Machine-learning estimates

When a Ru₂Ge₂Ga(011̄1) slab in P3̄m1 is calculated with an ML model of the study of adsorption in HSE06+D4 (starting from r2SCAN's structures), the ΔE_ads of H (HSE06-D4) is -0.41 eV.

When calcium nitride in C2/m is calculated with ML-r2SCAN, the electronic part of the relative permittivity at the r²SCAN level is 5.68.

When amorphous Si24As8Se53S15 is calculated with an ML model of a learned potential, the ρ_mass is 3.01 g/cc.

When Ni(001) on a BaO-terminated BaTiO₃(001) substrate is calculated with ML-r2SCAN+rVV10 with HSE06 band edges, the E_c − E_F at the interface is 1.21 eV.

We ran ML-r2SCAN on Li3Cu2Al3 in R3m and found that its bulk modulus K is 74 GPa.

We ran ML-r2SCAN+rVV10 on amorphous Nb21Te33S46 (remark: a learned potential made the glass) and found that its mass density ρ_m is 4.37 g/cc.

We ran ML-r2SCAN+U and HSE06 on Ga₂MnTeO₈ in Cmmm and found that its static k value is 15.8.

When the CdSe–GaAs₁₋ₓSbₓ (x = 0.875) heterointerface, coherently strained to (001)-oriented InP is calculated with ML-HSE06 + spin-orbit coupling (remark: this method failed a lab check), the VBO (CdSe − GaAs₀.₁₂₅Sb₀.₈₇₅) is -1.45 eV.

We ran ML-HSE06 + spin-orbit coupling on the InₓAl₁₋ₓAs (x = 0.75)–Hg₀.₁₂₅Zn₀.₈₇₅S₀.₃₇₅Te₀.₆₂₅ heterointerface, coherently strained to (110)-oriented InAs₀.₃₁₂₅P₀.₆₈₇₅ (remark: this method failed a lab check) and found that its CBO (Hg₀.₁₂₅Zn₀.₈₇₅S₀.₃₇₅Te₀.₆₂₅ − In₀.₇₅Al₀.₂₅As) is 0.37 eV.

When MnCa₄Ge₃N₃O₉ in P2₁ is calculated with ML-evGW0, the estimated bandgap energy is 3.47 eV.

When Ti3Mn2Zn12Co4Rh15 in P4/mmm is calculated with ML-r2SCAN, the bulk modulus K is 189 GPa.

When ZnLi₂SiTe₄ in I4̄2m (temperature: 300) is calculated with ML-r2SCAN+rVV10, the average LTC at room temperature excluding isotope scattering, from r2SCAN Boltzmann transport calculations is 6.2 W/mK.

We ran an ML model of the study of a defect (r2SCAN, against HSE06's band edges) on N substituting for S in PdRb₂Si₅S₁₂ in I4/mcm (remark: further charges may be stable) and found that its E_form (mid-gap Fermi level, growth conditions favoring the defect) is 2.57 eV.

We ran ML-r2SCAN on Au₂PtSn₂NiCa₂ in C222 and found that its average linear thermal expansivity at room temperature is 16.8 ppm/°C.

We ran ML-r2SCAN on an amorphous SiO₂–HfO₂ dielectric stack whose lead oxide interlayer contains 10.9×10¹⁴ cations per square centimetre (remark: a learned potential made the glass; this method failed a lab check; the HfO2 is largely crystalline) and found that its V_t shift is -0.914 V.

We ran ML-r2SCAN on a WIn₆O₁₂(0001) slab in R3̄ and found that its E_vac − E_VBM is 7.18 eV.

We ran ML-HSE06 on Sr₆Si₂O₉S in Fm3̄m and found that its estimated bandgap energy is 4.65 eV.

We ran ML-HSE06 + spin-orbit coupling on the HgₓZn₁₋ₓSe (x = 0.625)–Cd₀.₃₇₅Mg₀.₆₂₅S₀.₀₆₂₅Se₀.₉₃₇₅ heterointerface, coherently strained to (001)-oriented InAs₀.₇₅P₀.₂₅ (remark: this method failed a lab check) and found that its VBO (Hg₀.₆₂₅Zn₀.₃₇₅Se − Cd₀.₃₇₅Mg₀.₆₂₅S₀.₀₆₂₅Se₀.₉₃₇₅) is 0.79 eV.

When Nb on Zr's site in Ba2Zr7O16 in R-3 (in the growth that favours it most) is calculated with ML-r2SCAN with HSE06 band edges (remark: further charges may be stable), the formation energy with the Fermi level at midgap is -0.50 eV.

When Si₀.₆₈Sr₀.₁₈Al₀.₁₄O₀.₅₇N₀.₇₈₇ glass is calculated with ML-r2SCAN (remark: a learned potential made the glass), the low-frequency dielectric constant is 9.1.

When P substituting for Sb in ordered GaSb₀.₂₅As₀.₇₅ in P4̄3m is calculated with ML-r2SCAN+rVV10 with HSE06 band edges (remark: further charges may be stable), the trap level E_t − E_v (0/-1) is 1.11 eV.

When a native Si interstitial in cubic spinel zinc silicate is calculated with ML-r2SCAN with HSE06 band edges (remark: further charges may be stable), the trap level E_t − E_v (+1/0) is 4.32 eV.

When Pm-3m LuMg(111) on P212121 GeF2(101) is calculated with ML-r2SCAN+rVV10 with HSE06 band edges (remark: this method failed a lab check), the E_c − E_F at the interface is 1.78 eV.

We ran ML-r2SCAN+rVV10 on (SnO₂)₀.₄₇₃(In₂O₃)₀.₂₀₆(Al₂O₃)₀.₁₉₁(Ga₂O₃)₀.₁₃ glass (remark: a learned potential made the glass) and found that its Young's modulus is 126 GPa.

We ran ML-HSE06 on Ca2PbWSe6 in C2/m and found that its estimated bandgap energy is 0.44 eV.

We ran ML-r2SCAN with HSE06 band edges on ZrRuSi on AlN(0001) (remark: this method failed a lab check) and found that its E_c − E_F at the interface is 2.68 eV.

We ran ML-r2SCAN+rVV10 on (Nb₂O₅)₀.₆₀₅(HfO₂)₀.₃₁₉(Al₂O₃)₀.₀₇₆ glass (remark: a learned potential made the glass) and found that its mass density ρ_m is 4.98 g/cc.

When monolayer PtS₂ supported on Co(0001) is calculated with ML-r2SCAN+rVV10, the unrelaxed work of adhesion is 1.61 J/m2.

We ran ML-r2SCAN+rVV10 on (B₂O₃)₀.₄₉₃(WO₃)₀.₂₆₉(HfO₂)₀.₂₃₉ glass (remark: a learned potential made the glass) and found that its ΔE_form is -2.62 eV per atom.

When Zn3(BTe3)2 in I-4 is calculated with ML-r2SCAN+U+rVV10, the estimated bandgap energy is 1.65 eV.

When Gd substituting for Cd in ordered CdSe₀.₅S₀.₅ in P4̄m2 is calculated with ML-r2SCAN+rVV10 with HSE06 band edges (remark: further charges may be stable; 4f levels left out), the trap level E_t − E_v (+1/0) is 1.73 eV.

We ran ML-r2SCAN on a Fe contact on diamond(111) and found that its interface energy per unit area is 5.07 J/m2.